Machine-learning estimates for possibly hypothetical materials

[ML-DFT (r2SCAN)] Al2In2Ga2Ag4GeO13 (Cc): static ε_r = 10
[ML-DFT (r2SCAN)] Ag16PbMg7Ge8S32 (P-4), (201) surface: surface energy σ = 0.5 J/m2